Surrogate-model predictions

P-43m Cu3TaS4(100) on P-3m1 Pr2O2S(01-11) was studied in surrogate r2SCAN+rVV10, where its W<sub>sep</sub> equals 0.88 J/m².
Within surrogate r2SCAN+rVV10, Ti<sub>8</sub>C<sub>5</sub>(01-12) on Ir<sub>3</sub>Si<sub>4</sub>(100) is found to have a W<sub>sep</sub> of 3.36 J/m².
Within surrogate r2SCAN+rVV10, Fm-3m Rh(111) on R-3m PdCoO2(01-12) is found to have a W<sub>sep</sub> of 2.73 J/m².
Within surrogate r2SCAN+rVV10, ErMg(110) on iridium oxide (101) is found to have a W<sub>sep</sub> of 5.27 J/m².
C2/m Pt3Si(10-1) on Pm-3m MgPd(100) was studied in surrogate r2SCAN+rVV10, where its W<sub>sep</sub> equals 3 J/m².
Within surrogate r2SCAN+rVV10, Im-3m Mo(110) on Fm-3m K2PdCl6(110) (remark: this method failed a lab check: work of separation) is found to have a W<sub>sep</sub> of 2.15 J/m².
C2/m NbTe2(20-1) on P63/mmc AuSn(0001) was studied in surrogate r2SCAN+rVV10, where its W<sub>sep</sub> equals 0.89 J/m².
Within surrogate r2SCAN+rVV10, zirconium(0001) deposited on lithium niobate (11−20) (remark: this method failed a lab check: a work of adhesion's change between two substrates) is found to have a W<sub>sep</sub> of 2.89 J/m².
Within surrogate r2SCAN+rVV10, titanium hydride (112) on lanthanum zirconate (110) (remark: this method failed a lab check: work of separation) is found to have a W<sub>sep</sub> of 1.05 J/m².
Within surrogate r2SCAN+rVV10, P63/mmc Hf3Al3C5(0001) on Pm-3m ZrRh3(111) is found to have a W<sub>sep</sub> of 4.34 J/m².
P63/mmc La(0001) on Pm-3m VTc(111) was studied in surrogate r2SCAN+rVV10, where its W<sub>sep</sub> equals 3.54 J/m².
Within surrogate r2SCAN+rVV10, pentatitanium trisilicide (10-10) on indium oxyfluoride (101) (remark: this method failed a lab check: work of separation) is found to have a W<sub>sep</sub> of 3.52 J/m².